Rough figures, taken from calculations and perturbed at random.

Using approximate hybrid DFT (HSE06), we find that the binding energy (positive if they attract) (between neutral defects) for a defect pair of a substitutional phosphorus dopant and a substitutional nitrogen dopant in cubic C (Fd-3m, #227) is about 2.18 eV.
The approximate hybrid DFT (HSE06) functional places the binding energy (positive if they attract) (between neutral defects) for C on O's site next to La on Hf's site in HfZrO4 (Pc, an ordered alloy) at about 2.78 eV.
In the case of a defect pair of an oxygen-site vacancy and substitutional magnesium on the hafnium site in monoclinic ordered Hf0.5Zr0.5O2 (Pc, #7, compositionally ordered alloy) (remark: the host may rearrange around Mg_Hf(0)), the binding energy (positive if they attract) (between neutral defects) from approximate hybrid DFT (HSE06) is 7.22 eV.
Modelling Be on C's site next to Be on C's site in C (Fd-3m) with approximate hybrid DFT (HSE06), one finds that the binding energy (positive if they attract) (between neutral defects) is about 3.01 eV.
Here the binding energy (positive if they attract) (between neutral defects) for a defect pair of substitutional boron on the magnesium site and substitutional aluminum on the magnesium site in MgO (remark: Al_Mg–B_Mg can rearrange into a lower defect) is given by approximate hybrid DFT (HSE06) as about 0.91 eV.
With exchange and correlation described by approximate hybrid DFT (HSE06), the binding energy (positive if they attract) (between neutral defects) for a defect pair of substitutional phosphorus on the nitrogen site and substitutional manganese on the gallium site in GaN is 0.90 eV.
The binding energy (positive if they attract) (between neutral defects) for a defect pair of substitutional sulfur on the oxygen site and substitutional sulfur on the oxygen site in β-Ga2O3 (C2/m, #12), according to approximate hybrid DFT (HSE06), is 0.32 eV.
If approximate hybrid DFT (HSE06) is used for a defect pair of interstitial hydrogen and substitutional molybdenum on the tungsten site in 2H-WSe2, the resulting binding energy (positive if they attract) (between neutral defects) is 0.1 eV.
The value we adopt for the approximate hybrid DFT (HSE06) binding energy (positive if they attract) (between neutral defects) of a defect pair of interstitial hydrogen and substitutional carbon on the oxygen site in β-Ga2O3 (C2/m, #12) is about 2.0 eV.
The binding energy (positive if they attract) (between neutral defects) obtained with approximate hybrid DFT (HSE06) for a defect pair of substitutional molybdenum on the indium site and substitutional fluorine on the oxygen site in cubic In2O3 is -0.13 eV.
The approximate hybrid DFT (HSE06) binding energy (positive if they attract) (between neutral defects) for Mg on Ga's site next to a vacancy of Ga in zinc-blende GaAs (F-43m) (remark: Mg_Ga–v_Ga(0) can rearrange into a lower defect; the host may rearrange around Mg_Ga–v_Ga(0); Mg_Ga–v_Ga can rearrange into a lower defect; v_Ga can rearrange into a lower defect) is 0.5 eV.
The table lists the approximate hybrid DFT (HSE06) binding energy (positive if they attract) (between neutral defects) for Zr on Ga's site next to interstitial H in beta-Ga2O3 (C2/m) as about 0.13 eV.
In the approximate hybrid DFT (HSE06) description of As on Si's site next to Pt on Si's site in diamond cubic Si (Fd-3m), the binding energy (positive if they attract) (between neutral defects) is 1.25 eV.
When Al on Ge's site next to P on Ge's site in α-quartz GeO2 (P3121) is treated with approximate hybrid DFT (HSE06), the binding energy (positive if they attract) (between neutral defects) is about 5.19 eV.
The approximate hybrid DFT (HSE06) prediction for the binding energy (positive if they attract) (between neutral defects) of a defect pair of substitutional phosphorus on the carbon site and substitutional boron on the carbon site in 4H-SiC (P63mc, #186) is 2.93 eV.
The approximate hybrid DFT (HSE06) binding energy (positive if they attract) (between neutral defects) for a defect pair of substitutional zinc on the indium site and a phosphorus antisite on the indium site in InP is about 1.4 eV.
Note on a defect pair of a nitrogen-site vacancy and substitutional boron on the aluminum site in AlN (remark: B_Al–v_N can rearrange into a lower defect): binding energy (positive if they attract) (between neutral defects) with approximate hybrid DFT (HSE06) is 0.67 eV.
Estimated binding energy (positive if they attract) (between neutral defects) for a defect pair of substitutional nitrogen on the oxygen site and substitutional nitrogen on the oxygen site in quartz (SiO2) (P3221, #154) (remark: the host may rearrange around N_O–N_O(0); N_O–N_O(0) may not be converged) (approximate hybrid DFT (HSE06)): 1.03 eV.
